Note: every value here is a machine-learned estimate of the named method's result; none was calculated or measured. Some random noise has been added.

Note on Se occupying one N site with the Se-on-N substitution as its nearest neighbour in Si3N4 (P63/m): binding energy (separated minus paired, all defects neutral) with ML-estimated HSE06 is 0.0 eV.
ML-estimated r2SCAN segregation energy (energy change on moving the dopant from inside the semiconductor to its most stable interface site) for the ScIn3/Si(001) heterointerface hosting Sn on a host lattice site (remark: an idealized interface): -0.3 eV.
In ML-estimated HSE06, the neutral-state binding energy associated with one C atom in place of a host Si atom immediately neighbouring Fe substituting for Ge in SiGe (F-43m) is 0.7 eV.
The interfacial segregation energy (energy at the preferred interface site, taking the semiconductor interior as zero) for an interface between Pt2Si (ThH2 type) and Si(110) containing one H atom in an interstitial position (remark: an idealized interface), according to ML-estimated r2SCAN, is -1.0 eV.
Based on ML-estimated HSE06, the association energy (energy released on pairing, with all species neutral) for the O vacancy and the Nb-on-Zn substitution in adjacent positions in the ZnO lattice is estimated at 0.6 eV.
The ML-estimated HSE06 number for the defect-defect binding energy of zinc-blende CdTe with Bi substituting for Te sitting right next to the Sb-on-Cd substitution (remark: all defects neutral) is 1.9 eV.
According to ML-estimated r2SCAN, the bulk-to-interface segregation energy for the VRh3 (relaxed from COD 1523066)/SiGe(001) interface with the Mg-on-Si substitution (remark: an idealized interface) equals -2.02 eV.
The short answer is that the ML-estimated HSE06 pair binding energy (neutral charge states, negative if unbound) for the Mn adatom as a nearest neighbour of an adsorbed Na atom in monolayer MoTe2 is about 1.2 eV.
Note on the Ni interstitial attached to a complex of one vacancy and two Ga on adjoining lattice sites in germanium: capture energy (drop in energy on adding one neutral interstitial to the neutral cluster) with ML-estimated HSE06 is 2.77 eV.
In this work, the relaxed adhesion energy (work per area to split the interface, minimized over which surface keeps the impurity) for the Au(001)/rhenium diboride-type ReB2(10-10) interface with Cl at 4.6 atoms per nm² (remark: not checked against measurements) at the ML-estimated r2SCAN level is 0.7 J/m².
The value we adopt for the ML-estimated HSE06 neutral-state binding energy of Sb substituting for Se with an added Cl atom on top of the layer as its nearest neighbour in monolayer WSe2 is about 1.2 eV.
